The numbers that follow are not calculations or measurements: all are machine-learned estimates of what the specified method would give. Some random noise has been added.

The value we adopt for the ML-r2SCAN relaxed adhesion energy (work per area to split the interface, minimized over which surface keeps the impurity) of a film of Bi(0001) on C49-type TiSi2(010) with 2.7e14 atoms/cm² of B at the interface (remark: not checked against measurements) is about 0.6 J/m².
The relaxed work of separation (impurity left on the energetically preferred surface) obtained with ML-r2SCAN for NiAl(110) bonded to Hf-ended SrHfO3(101) (orthorhombic perovskite structure) with C at a coverage of 3/4 ML in between (remark: not checked against measurements) is 0.11 J/m².
Applied to Pd(111) on PdCoO2(01-12) (delafossite structure) with 2.9 Mg atoms per square nanometre where the two meet (remark: this method has passed no lab check, and failed one on pairs that react), ML-r2SCAN+rVV10 gives the interfacial work of separation (both surfaces relaxed, impurity retained by the one that binds it more strongly) as 2.07 J/m².
Next is Cu(001) deposited over a sheet density of 6.7e14 B atoms per cm² on N-ended TaN(0001) (tungsten carbide structure) (remark: not checked against measurements), where ML-r2SCAN puts the separation energy per unit area (after relaxation, impurity kept on the side that minimizes the energy) at about 1.58 J/m².
With the ML-r2SCAN functional, the relaxed work of separation (cost per unit area of detaching the film, with the impurity on the more favourable face) for Ir(001) on ZrO2(-111) (baddeleyite structure) with an amount of Ti equivalent to 0.33 ML trapped beneath the film (remark: not checked against measurements) works out to 1.5 J/m².
As for the Ag(111)/LiAlO2(100) (γ-LiAlO2 structure) stack with H at a dose of 6.2e14 cm^-2 between the layers (remark: this method failed a lab check: a work of adhesion's change between two substrates), the separation energy per unit area (after relaxation, impurity kept on the side that minimizes the energy) with ML-r2SCAN+rVV10 comes out at about 0.5 J/m2.
ML-r2SCAN | the In(101)/Mo-ended SrMoO3(001) (cubic perovskite structure) stack with 3.8e14 atoms/cm² of Cl between the layers (remark: not checked against measurements) | relaxed separation work (lower of the values for leaving the impurity on the film or on the substrate) | about 0.5 J/m²
For an overlayer of Ga(010) on rutile-type MgF2(100) with 1/4 ML of H at the buried interface (remark: this method failed a lab check: a work of adhesion's change between two substrates), ML-r2SCAN+rVV10 gives the work of adhesion (energy per area to part the interface into relaxed surfaces, leaving the impurity where the energy is lower) as about 0.2 J/m².
The table lists the ML-r2SCAN+rVV10 interfacial work of separation (both surfaces relaxed, impurity retained by the one that binds it more strongly) for an interface holding O at a dose of 1.0e15 cm^-2 between Ru(0001) and β-silicon nitride-type Si3N4(10-10) (remark: this method failed its lab check) as 2.0 J/m².
The ML-r2SCAN functional places the relaxed film-substrate work of separation for the TiN(001)/Mo-ended CuAl2-type Mo2B(001) interface with H at 0.50 monolayer coverage (remark: not checked against measurements) at 0.6 J/m2.
The ML-r2SCAN value of the relaxed separation energy per unit area for Si-ended 312 MAX-type Ti3SiC2(0001) covered first with B at 1/2 monolayer coverage and then with AgMg(110) (remark: not checked against measurements) is 1.39 J/m².
Method: ML-r2SCAN; property: relaxed work of adhesion; structure: Au(111) in contact with rutile-type RuO2(110) across an interface containing Cl at 6.0 atoms per nm² (remark: not checked against measurements); value: 0.41 J/m².
The entry for an overlayer of Mo(110) on La2SiO5(-101) (X1 oxyorthosilicate structure) with Ti at a coverage of 0.62 ML at the buried interface (remark: not checked against measurements) records the ML-r2SCAN impurity-modified work of separation as 1.5 J/m².
Based on ML-r2SCAN, the interfacial work of separation for NiAl(110) on N-ended tungsten carbide-type TaN(10-12) with C at 3/4 monolayer coverage between them (remark: not checked against measurements) is estimated at 1.2 J/m².
Evaluating the separation energy per unit area (after relaxation, impurity kept on the side that minimizes the energy) for the La(111)/rock salt-type TaC(110) junction incorporating Si at 13.1 atoms per nm² (remark: not checked against measurements) with ML-r2SCAN gives 2.9 J/m².
Based on ML-r2SCAN, the relaxed interfacial work of separation for an interface holding H at a coverage of 0.50 ML between Pb(001) and B-ended aluminium diboride-type NbB2(0001) (remark: not checked against measurements) is estimated at 0.4 J/m2.
Estimated interfacial work of separation (both surfaces relaxed, impurity retained by the one that binds it more strongly) for Au(111) on BaSO4(100) (baryte structure) with S impurities at 7.8e14 cm⁻² between them (remark: this method failed a lab check: a work of adhesion's change between two substrates) (ML-r2SCAN+rVV10): 0.5 J/m2.
In the case of CoAl(110) deposited over 5.7 B atoms per square nanometre on MgO(001) (rock salt structure) (remark: this method failed a lab check: a work of adhesion's change between two substrates), the impurity-modified work of separation from ML-r2SCAN+rVV10 is about 1.73 J/m2.
